Rough figures, taken from calculations and perturbed at random

germanium, nearest-neighbor pair of a Bi_Ge substitution and B on the Ge site / approximate HSE06 / binding energy (positive if they attract) (B_Ge(-1) + Bi_Ge(+1) → B_Ge–Bi_Ge(0)): 0.02 eV